compound  theory  remark  electron barrier [eV]
ScAs on 4H-SiC(0001)  ML-r²SCAN with HSE06 band edges  this method failed a lab check  1.52
SrVO3 on diamond(110)  ML-r²SCAN with HSE06 band edges  this method failed a lab check  3.50
TiIr on O-terminated diamond(111)  ML-r²SCAN with HSE06 band edges  this method failed a lab check  3.56
CaSi on diamond(100)  ML-r²SCAN with HSE06 band edges  this method failed a lab check  4.17
ZrC on Ge(111)  ML-r²SCAN with HSE06 band edges  this method failed a lab check  0.45
ScCo on Ga2AsSb(110)  ML-r²SCAN with HSE06 band edges  this method failed a lab check  -0.06
Ti2N on Si(111)  ML-r²SCAN with HSE06 band edges  this method failed a lab check  0.40
NbTe2 on O-terminated diamond(111)  ML-r²SCAN with HSE06 band edges  this method failed a lab check  3.26
HfOs on InAlAs2(001)  ML-r²SCAN with HSE06 band edges  this method failed a lab check  0.54
Nb3Sb on Si(100), with Ga segregated at the interface  ML-r²SCAN with HSE06 band edges  this method failed a lab check  0.44
YAs on InGaAs2(001)  ML-r²SCAN with HSE06 band edges  this method failed a lab check  0.09
HfB2 on Ge(110)  ML-r²SCAN with HSE06 band edges  this method failed a lab check  0.46
V2B3 on AlGaAs2(110)  ML-r²SCAN with HSE06 band edges  this method failed a lab check  0.73
ScNiSi on InGaAs2(001)  ML-r²SCAN with HSE06 band edges  this method failed a lab check  -0.22
Mo2N on CdSe(0001)  ML-r²SCAN with HSE06 band edges  this method failed a lab check  -0.36
NbNi3 on AlN(000-1)  ML-r²SCAN with HSE06 band edges  this method failed a lab check  2.55